- InZrTaN4 (C2/m, monoclinic), (001) facet: ML-r²SCAN γ_surf 1.04 J m-2
- CsTaF6 (caesium hexafluorotantalate) (R-3, rhombohedral), (0001) facet: ML-r2SCAN+rVV10 γ_surf 0.19 J m-2